Values estimated by a neural network for real and hypothetical materials.

Pt3Pd5 (space group #65) by ML-r²SCAN (remark: probably metallic, and in good metals electrons carry most of the heat) -> minimum lattice thermal conductivity 0.76 W/mK
C12H12Se2 (space group P-1) by ML-r²SCAN+rVV10 shifted to the HSE06 gap -> energy at which direct absorption first reaches 10 per micrometre 4.3 eV
InP–In0.5Al0.5As0.375P0.625 heterointerface, coherently strained to (110)-oriented InP by ML-HSE06 with spin–orbit coupling -> estimated band gap E_g of In0.5Al0.5As0.375P0.625 1.7 eV
CsCaAsO4 (space group #14) by ML-r²SCAN -> average LO phonon energy 36 meV